Surrogate-model predictions

Task: estimate the surrogate hybrid DFT (HSE06) result for a gallium–nitrogen defect pair (Ga_Cd–Nᵢ) in zincblende cadmium telluride [F4̄3m].
Answer: pairing energy (Ga_Cd⁺ + Nᵢ⁰ ⇌ (Ga_Cd–Nᵢ)⁺, positive means attraction) 0.31 eV